Rough figures, taken from calculations and perturbed at random

approximate HSE06 predicts that Sc occupying one Ga site paired with substitutional Ge on the Ga site at nearest-neighbour distance in wurtzite GaN (P63mc) has a Fermi-level-dependent binding energy at the conduction band's bottom of -0.14 eV.
approximate HSE06 predicts that the C_O-Zr_Hf complex in polar orthorhombic HfO2 has a binding energy of the neutral pair of -0.19 eV.
approximate HSE06 predicts that germanium replacing an aluminum atom beside a Be_Al substitution in wurtzite AlN (P63mc) has a binding energy associated with Be_Al(-1) + Ge_Al(+1) → Be_Al–Ge_Al(0) of 0.57 eV.
approximate HSE06 gives one Ga atom in place of a host Zn atom with the Ag_Zn substitutional defect as its nearest neighbour in wurtzite ZnO a binding energy when E_F lies at the conduction band's bottom of 0.55 eV.